# Machine-learning estimates for possibly hypothetical materials

With ML-DFT-r2SCAN, we obtain for BaSrZr2Pt (P4/mmm) an imaginary dielectric function ε_2(633 nm) of 16.